Values estimated by a neural network for real and hypothetical materials (not simulated directly):

We ran ML-r2SCAN+U on Rb2CuVO4 in C2/m (remark: without LO-TO splitting) and found that its maximum zone-center phonon frequency (no LO-TO splitting) is 892 cm⁻¹.

We ran ML-DFT-r2SCAN on a-SiO2-La2O3-Ta2O5-TiO2 (9.3 mol% TiO2, 8.1 mol% La2O3 and 8.1 mol% Ta2O5, balance SiO2) (remark: a learned potential made the glass) and found that its estimated E_g including tail states is 3.61 eV.

When Mg/Be site exchange in Be2Zn2MgTe5 in Pna21 (charge: 0) is calculated with ML-r2SCAN+rVV10, the close anti-site pair energy is -0.01 eV.

When Ta3Si in Pm-3n is calculated with ML-DFT-r2SCAN, the rigidity modulus is 70 GPa.

When β-Ga1.25Al0.75O3/β-AlGaO3, coherently strained to (010)-oriented β-Al0.5In0.25Ga1.25O3 is calculated with an ML model of a dielectric-dependent hybrid + spin-orbit coupling (remark: this method failed a lab check), the CBO (β-AlGaO3 relative to β-Al0.75Ga1.25O3) is 0.31 eV.

When NO2B2F7 in C2 is calculated with ML-r2SCAN+rVV10, the formation energy is -2.24 eV atom⁻¹.

When BaSrCdAs2 in Cmc21 is calculated with ML-r2SCAN and r2SCAN+rVV10, the static k value is 16.9.

When CrNbH2O4 in F222 is calculated with ML-r2SCAN+U, the incompressibility is 158 GPa.

We ran ML-r2SCAN+rVV10 with HSE06 band edges on a FeAl6 (001) [Cmcm] contact on InNbO4 (010) [P2/c] (remark: this method failed a lab check) and found that its n-type SBH is 0.57 eV.

When a-Sr0.43Si0.38Ti0.19OxNy (N/(N+O) = 0.37) is calculated with an ML model of a learned potential, the ρ is 3.79 g/cm³.

When the Si (111)–Hf5Si3 interface, with Sc segregation is calculated with ML-r2SCAN with HSE06 band edges (remark: this method failed a lab check), the n-type SBH is 0.34 eV.

When Zn3GaCa2 in I4/mmm is calculated with ML-DFT-r2SCAN, the incompressibility is 48.8 GPa.

When MoNbBC in Cmcm is calculated with ML-DFT-r2SCAN, the estimated E_gap is 0.00 eV.

When Pt4Zr3Sb4 in I-42m (for T = 300 K) is calculated with ML-DFT-r2SCAN, the k_L (no isotope scattering) is 8.8 W/m·K.

We ran ML-r2SCAN+rVV10 with HSE06 band edges on a Ru (10-10) [P63/mmc] contact on Ga2AsP (001) [P-4m2] [zincblende (100)], lattice match 4 (remark: this method failed a lab check) and found that its n-type SBH is 1.08 eV.

When Sc18Fe3Co3Cu3Pd2 in Cm is calculated with ML-DFT-r2SCAN, the estimated E_gap is 0.00 eV.